Estimates, from a fitted model

# ML-estimated polycrystalline bulk modulus [GPa]; ML-estimated heat conductivity [W m⁻¹ K⁻¹]; ML-estimated formation enthalpy [eV per atom]
Sc2Se2.82S0.18 is 59 1.93 -1.9
Bi1.92V0.08Te3 is 34.1 1.25 -0.17
Ti0.98Zr0.02O2 is 206 6.1 -3.3
Ho7B3 is 63 9.2 -0.34
TeBi1.92Lu0.08 is 40.4 0.72 -0.19
Mg3Sb0.9651In0.0298Bi0.995Te0.01 is 43.0 1.21 -0.42
Y2Cu6Ge2O13 is 125 3.24 -1.8
Mg0.48Fe0.52O is 153 7.9 -2.3
SBi is 40.1 0.94 -0.30
Ga2Se (space group P-3m1) is 41.0 14.9 -0.38
ErFe2P2 is 113 13.4 -1.0
Er0.6Hf0.4 is 60 10.4 -0.10
Sr0.02Eu0.98H2 is 39.3 3.40 -0.69
YCaO3 is 117 4.46 -3.4
Pr6SO12 is 128 1.95 -3.4
NdCuO3 is 167 4.54 -2.3
V0.8W0.2 is 190 38.3 -0.04
SrCeTe2O6H is 49.7 1.25 -2.2
FeRh3 (space group #44) is 233 46.4 -0.09
MoN2 (molybdenum dinitride) is 333 56 -0.25
Nb0.2V1.8Ge20.2 is 80 10.3 -0.02
Hg2SiS4 is 42.2 0.72 -0.50
Pb0.71Sn0.29S is 44.0 0.69 -0.50
Rh2B3 is 261 40.0 -0.29
ZrFe5P3 is 187 4.18 -0.72
TiNiH4CO4 (space group #14) is 42.8 1.87 -1.4
V2S is 155 7.1 -0.76
Ni0.31Co1.69ScSbO6 (space group #146) is 180 4.23 -2.1
Ta2Tl0.03Co0.97O6 is 206 3.30 -2.7
GeCO3 is 14.4 7.8 -1.4
Er0.4La0.6Mo2 is 130 16.2 0.03
Ba2P is 26.8 3.18 -0.9